Estimates, from a fitted model

# ML-estimated band gap energy [eV]; ML-estimated shear modulus [GPa]
SiClO: 5.97, 9.7
BaGa2Ge0.75Sn0.25S6: 3.21, 21.3
orthorhombic TlSb3P2S8 (No. 33): 2.05, 12.5
RbLaW2O6: 0.79, 78
AlZnPO5: 6.58, 38.9
F-43m In0.1Ga0.9Sb: 0.62, 31.2
RbInI3: 2.09, 5.8
SnSr3Sb2Se8: 0.92, 18.4
Hf0.4ZrFe3.6As12: 0.16, 92
SnC2S2O2: 2.79, 7.1
Bi5Nd3P6O27: 4.05, 45.9
Mo6SrS6Se2: 0.60, 35.8
FeBaSO: 1.20, 29.7
InAs0.97Ge0.03: 0.47, 28.1
Mo2BiErO9: 2.83, 35.1
Ca2.97Ni0.03Si2O7: 6.19, 48.6
TlIn0.5Al0.5S2: 2.50, 15.2
Hg5Ga2CrTbSe11: 1.29, 17.4
Co3ScPrBa3S9: 1.04, 31.1
ZnSrGeS4: 3.44, 22.4
MgAg2SnSe4: 1.53, 13.2
Fe2Ti4Sr3N4O8: 1.17, 80
GaAlK2Te4: 1.88, 11.9
Cd3Te2Au: 0.85, 15.9